Estimated by a model fitted to DFT

{"formula": "I4/mcm V5Si3 (101) with a R-3m Bi (0001) overlayer", "xc": "ML-predicted r2SCAN+rVV10", "work of separation W_sep [J m⁻²]": 1.76}
{"formula": "P63/mmc YSF (10-10) with an I4/mmm ZrAl3 (001) overlayer", "xc": "ML-predicted r2SCAN+rVV10", "remark": "this method failed a lab check: work of separation", "work of separation W_sep [J m⁻²]": 0.78}
{"formula": "Pnnm RuP2 (010) with a Fm-3m GeTe (100) overlayer", "xc": "ML-predicted r2SCAN+rVV10", "work of separation W_sep [J m⁻²]": 1.23}
{"formula": "P42/mnm IrO2 (110) with an I4/mcm V5Si3 (100) overlayer", "xc": "ML-predicted r2SCAN+rVV10", "work of separation W_sep [J m⁻²]": 5.32}
{"formula": "Pnma BaCu2Se2 (100) with a P-3m1 La2O2S (0001) overlayer", "xc": "ML-predicted r2SCAN+rVV10", "work of separation W_sep [J m⁻²]": 1.12}
{"formula": "Pb (001)–rutile-type IrO2 (101) interface", "xc": "ML-predicted r2SCAN+rVV10", "remark": "this method has passed no lab check, and failed one on pairs that react", "work of separation W_sep [J m⁻²]": 1.74}
{"formula": "P-3m1 Pd3P2S8 (0001) with an I4/mmm In (110) overlayer", "xc": "ML-predicted r2SCAN+rVV10", "remark": "this method failed a lab check: work of separation", "work of separation W_sep [J m⁻²]": 0.19}
{"formula": "Im-3m Ta (110) with an I4/mcm Nb5Ge3 (211) overlayer", "xc": "ML-predicted r2SCAN+rVV10", "work of separation W_sep [J m⁻²]": 4.14}